Estimates for ideal, clean interfaces

When tetragonal NbAs (103)/orthorhombic Ti9Se2 (100) is calculated with ML-r²SCAN+rVV10, the ideal work of separation (W_sep) is 3.8 J/m².